Rough figures, taken from calculations and perturbed at random

Crystal, Symmetry, Case, Functional, Remark, Result
rhombohedral yttrium oxyfluoride, R-3m, "interstitial In diffusion, q = +3", approximate hybrid DFT (HSE06), "r2SCAN's barrier changed by +0.36 eV from the smaller supercell to the larger, so it may not be converged in the cell's size; In r2SCAN the search met a form with two or more host atoms on other elements' sites, 3.2 eV under the path's top; The lowest form's or the saddle's largest moves, in the smaller cell and then in HSE06, add up to over 0.8 Å, so HSE06's value is less sure", migration energy in the (0 0 1) plane 3.14 eV
zircon-type ZrSiO4, I41/amd, "interstitial Au diffusion, q = +1", approximate hybrid DFT (HSE06), -, [0 0 1] migration barrier 0.27 eV
zinc-blende cadmium telluride, F-43m, "interstitial In diffusion, q = +1", approximate DFT (r2SCAN), -, three-dimensional migration energy 1.19 eV
ordered zinc-blende Si0.5Ge0.5, F-43m, "interstitial Ta diffusion, q = +1, unpaired electrons: 2", approximate hybrid DFT (HSE06), -, three-dimensional migration energy 1.76 eV